- RbSbO3 (space group R-3): ML-optB86b-vdW formation energy -1.71 eV per atom
- non-crystalline Zr0.69Al0.31O1.845: ML-r²SCAN with HSE06's shift (remark: a learned potential made the glass; this method failed a lab check) predicted Tauc gap 5.24 eV
- ScAs on top of Si(110), with interfacial Ge: ML-r2SCAN interface energy 1.11 J/m²
- RbPu2Cl6 (space group P-31m): ML-r²SCAN+rVV10 formation energy -2.42 eV per atom
- Pm-3m TlBr(110) deposited on Cmcm BaPdS2(110): ML-r²SCAN+rVV10 with HSE06 band edges valence offset (film less substrate) -0.82 eV
- PmGd2Ti2RhO10 (space group Pbam): ML-HSE06 (remark: 4f levels left out) predicted band gap 3.02 eV
- SrCu2O2 (space group I41/amd), Eu_Sr defect, in the growth that favours it most: ML-r²SCAN with HSE06 band edges (remark: further charges may be stable) formation energy with Fermi level in mid gap 0.54 eV
- SrSi on In2AsP(001): ML-r2SCAN interface energy -0.69 J/m²
- SrMg5Hg2 (space group Immm): ML-r2SCAN formation energy -0.26 eV per atom
- LaIrSi (space group P213): ML-PBEsol+SOC resistivity at 300 K 76 μΩ cm
- amorphous Si48La41P11 oxide: ML-r2SCAN (remark: a learned potential made the glass) static dielectric constant 11.6
- non-crystalline Ta0.26In0.12Se0.62: ML-r²SCAN+rVV10 (remark: a learned potential made the glass) Young's modulus 38.6 GPa
- Li2MgSiSe3S (space group Cm): ML-HSE06 formation energy -1.15 eV per atom
- InAlSb2 (space group P-4m2), V_In⁰ defect, In-rich: ML-r²SCAN+rVV10 formation energy 2.86 eV
- Bi3Nb12WO36 (space group P1): ML-r2SCAN bulk modulus 102 GPa
- Pt(111)/rutile-type GeO2(110) interface: ML-r²SCAN+rVV10 (remark: this method failed a lab check) work of separation 1.03 J/m²
- (001) gamma-lithium orthovanadate surface, from the bulk band edges: ML-HSE06 ionization potential 7.49 eV
- Bi(0001)/NaTaO3(120) interface: ML-r²SCAN+rVV10 with HSE06 band edges electron barrier 0.19 eV
- crystalline YTlN2 on amorphous HfSiO4: ML-r2SCAN (remark: a learned potential made the glass; this method failed a lab check) effective work function 4.24 eV
- β-calcium tetraborate, Ca_i defect: ML-r²SCAN with HSE06 band edges (remark: further charges may be stable) transition level above valence band (+1/0) 6.75 eV
- ZnTa2O6 (zinc tantalate) (space group P42/mnm): ML-r²SCANh electronic permittivity 4.72
- Ba2Si7 (space group P-31m): ML-r2SCAN bulk modulus 63 GPa
- KLi2Ga3Mo (space group Immm), (103) surface: ML-r2SCAN work function 2.95 eV
- Ba2BiCoO5 (space group Pbcm): ML-r²SCAN+U shear modulus 31.7 GPa